Within ML-DFT-HSE06, La2Ga2I (P63/mmc) is found to have an estimated energy band gap of 0.00 eV.

Rb<sub>4</sub>MnS<sub>4</sub> (#137) was studied in ML-DFT-HSE06, where its estimated energy band gap equals 0.84 eV.

BaHgZnSb<sub>2</sub> (#62) was studied in ML-HSE06+D3, where its estimated energy band gap equals 0.12 eV.

HfH4RbPO4·H2O (Pmn21) was studied in ML-DFT-HSE06, where its estimated energy band gap equals 6.65 eV.